Estimates, from a fitted model

<!-- InAs0.26P0.74 ML-estimated highest zone-centre phonon frequency: 347 cm⁻¹ -->
entry: Dy0.04Nd0.96Se | ML-estimated highest phonon frequency | 180 cm⁻¹
Correction: the ML-estimated highest phonon frequency of SrWO3 is 82.4 meV.